Estimates, from a fitted model

# ML-estimated highest phonon frequency [wavenumbers]; ML-estimated thermal conductivity [W/mK]
Li₄P₂Hg 437 2.62
Sm2FeO4 615 2.61
orthorhombic CsLu(MoO₄)₂ (No. 60) 981 2.10
Sr₆BN₅ 1381 2.27
Cs₄CoMoC₈N₈Br₃ 1911 1.41
YbTi₃Fe₆ClO₁₃ 763 2.59
Ni₃₀.₈Co₀.₂Si₁₂ 396 18.8
Y₂MnMg₀.₇₅Zn₀.₂₅O₆ 679 2.58